Properties predicted by machine learning for known or invented materials (not calculations)

ML-G0W0 with spin-orbit coupling gives BeAl2SnAs4 in R32 a predicted VBM–CBM gap of 1.31 eV.
ML-DFT-HSE06 gives Tm$_5$Y$_3$O$_{12}$ in C2, #5 (remark: 4f levels left out) a predicted VBM–CBM gap of 5.65 eV.
ML-DFT-HSE06 gives CaTiIr$_2$Si in I-4m2, #119 a predicted VBM–CBM gap of 0.00 eV.
ML-DFT-HSE06 predicts that SrGaN in P4$_2$/mmc, #131 has a predicted VBM–CBM gap of 0.00 eV.
ML-DD-r2SCANH with spin-orbit coupling gives TaVS$_5$ in P6$_3$/m, #176 a predicted VBM–CBM gap of 0.71 eV.
ML-DFT-HSE06 predicts that ThZrBe$_2$N$_4$ in P-1, #2 has a predicted VBM–CBM gap of 2.55 eV.
ML-DFT-HSE06 predicts that Cs$_7$AgPd$_4$Te$_7$Se in Cm, #8 has a predicted VBM–CBM gap of 1.24 eV.
ML-DFT-HSE06 predicts that YAgSnCl$_6$ in P-31c, #163 has a predicted VBM–CBM gap of 4.06 eV.
ML-DFT-HSE06 gives Ca$_2$In$_2$Se$_5$ in P-3m1, #164 a predicted VBM–CBM gap of 1.11 eV.
ML-DFT-HSE06 predicts that NaAuGa$_2$Te$_4$ in I-4, #82 has a predicted VBM–CBM gap of 1.18 eV.
ML-HSE06 with spin-orbit coupling gives RbKCuP in Pbcm, #57 a predicted VBM–CBM gap of 1.74 eV.
ML-DFT-HSE06 predicts that NaLaV$_3$BiF$_{12}$ in P31m, #157 has a predicted VBM–CBM gap of 2.48 eV.
ML-HSE06+D3 gives Ti$_3$SnO$_8$ in P-4m2, #115 a predicted VBM–CBM gap of 3.68 eV.
ML-DFT-HSE06 gives K3Ru2O6 in R3 a predicted VBM–CBM gap of 1.61 eV.
ML-DFT-HSE06 predicts that CsSn2SbO8 in Cmmm has a predicted VBM–CBM gap of 2.27 eV.
ML-DFT-HSE06 gives Ba3Sn2GeTe6 in P-4 a predicted VBM–CBM gap of 1.19 eV.
ML-DFT-HSE06 gives LaLuSiO5 in P21/c a predicted VBM–CBM gap of 6.43 eV.
ML-DD-RSH-CAM with spin-orbit coupling predicts that PdThSe2 in P3m1 has a predicted VBM–CBM gap of 1.72 eV.
ML-DFT-HSE06 predicts that La$_2$Zn$_2$O$_5$ in Pnma, #62 has a predicted VBM–CBM gap of 3.22 eV.
ML-G0W0 with spin-orbit coupling gives ordered Ba$_{0.5}$Sr$_{0.5}$TaSbO$_6$ in P2$_1$/m, #11 a predicted VBM–CBM gap of 5.42 eV.
ML-HSE06+D3 gives Bi$_7$Li$_8$Au(P$_2$Se$_6$)$_8$ in C2, #5 a predicted VBM–CBM gap of 1.36 eV.
ML-DFT-HSE06 predicts that Cd2ZnSbAs in P3m1 has a predicted VBM–CBM gap of 0.00 eV.
ML-QSGW predicts that AgTaTeO$_6$ in Cmmm, #65 has a predicted VBM–CBM gap of 3.84 eV.
ML-DFT-HSE06 predicts that La$_4$Y$_4$Au$_3$N$_3$ in P3, #143 has a predicted VBM–CBM gap of 0.00 eV.